Estimates, from a fitted model

Table. ML-estimated band gap [eV].
InCaO3 (indium calcium oxide): 3.79
C0.8B0.2S2: 3.42
CuTl2Al3La3Se11: 1.86
AgGeBiS4: 1.57
Si0.28Ge0.72: 0.96
LiYbS2 (lithium ytterbium sulfide): 2.70
BaMgC (barium magnesium carbide): 0.77
In4P6S17.46O0.54: 2.76
CuAsS3 (P4_2/mnm): 1.69
BaMg2As2 (barium magnesium arsenide) (P-3m1): 1.55
TeH4: 4.87
ZnNaBO3 (P-1): 3.12
Cs2SnCl5.8Br0.2: 4.46
YClSO4: 6.61
Na9Li3In3As7 (sodium lithium indium arsenide): 1.03
Al2InN3: 3.52